Properties predicted by machine learning (not simulated directly).

We ran ML-r2SCAN+rVV10 on single-layer MoS₂ supported on Fe(110) and found that its energy per unit area to separate the interface into unrelaxed slabs is 1.6 J/m².
When single-layer α-In₂Se₃ (octahedral In down) supported on Mo(100) is calculated with ML-r2SCAN+rVV10, the energy per unit area to separate the interface into unrelaxed slabs is 5.4 J/m².
When single-layer HfS₂ supported on Sc(0001) is calculated with ML-r2SCAN+rVV10, the energy per unit area to separate the interface into unrelaxed slabs is 2.7 J/m².
When monolayer h-BN on Sc(0001) is calculated with ML-r2SCAN+rVV10, the energy per unit area to separate the interface into unrelaxed slabs is 1.5 J/m².
When single-layer WSe₂ supported on VTe₂ is calculated with ML-r2SCAN+rVV10, the energy per unit area to separate the interface into unrelaxed slabs is 0.3 J/m².
When single-layer HfSe₂ supported on Ru(112̄0) is calculated with ML-r2SCAN+rVV10, the energy per unit area to separate the interface into unrelaxed slabs is 2.1 J/m².
When single-layer GaS supported on TiN(100) is calculated with ML-r2SCAN+rVV10, the energy per unit area to separate the interface into unrelaxed slabs is 0.7 J/m².
We ran ML-r2SCAN+rVV10 on single-layer WSe₂ supported on NbSe₂ and found that its energy per unit area to separate the interface into unrelaxed slabs is 0.3 J/m².